Machine-learning estimates for known or invented materials (not calculations):

* Y₂PdTeO₆ (C2/m, #12): ML-HSE electronic zero-frequency reflectivity R(0) 0.12
* RbSr3BiO6 (R-3c): ML-HSE electronic zero-frequency reflectivity R(0) 0.09
* Si₂Sb₂Pt₃Se₄S₅ (P3m1, #156): ML-HSE electronic zero-frequency reflectivity R(0) 0.25
* CaAl2TiO6 (R3): ML-HSE electronic zero-frequency reflectivity R(0) 0.10
* BiCoF₆ (P1̄, #2): ML-r2SCAN+U and HSE06 electronic zero-frequency reflectivity R(0) 0.067
* BiNb₂O₇ (Pc, #7): ML-HSE electronic zero-frequency reflectivity R(0) 0.16
* ordered ScSb₀.₁₂₅As₀.₈₇₅ (F4̄3m, #216): ML-HSE electronic zero-frequency reflectivity R(0) 0.29
* CaLaAgS3 (C2/m): ML-HSE electronic zero-frequency reflectivity R(0) 0.18
* Y₂GeS₅ (Pnma, #62): ML-HSE electronic zero-frequency reflectivity R(0) 0.21
* Li2Zn6AgAu3S12 (Pnc2): ML-HSE electronic zero-frequency reflectivity R(0) 0.18
* Na₃MnH₅ (I4/mcm, #140): ML-r2SCAN and HSE06 electronic zero-frequency reflectivity R(0) 0.07
* C9H6Cl4N4O2 (P-1): ML-HSE electronic zero-frequency reflectivity R(0) 0.067
* Co(H3AsO4)2(H2AsO4)2 (P-1): ML-HSE electronic zero-frequency reflectivity R(0) 0.058
* Ag₁₆Hg₈PtGe₇O₃₂ (P1̄, #2): ML-HSE electronic zero-frequency reflectivity R(0) 0.13
* Ga₂₄ZrGe₅O₄₈ (P2/m, #10): ML-HSE electronic zero-frequency reflectivity R(0) 0.09
* Re2SeO3 (P3m1): ML-HSE electronic zero-frequency reflectivity R(0) 0.26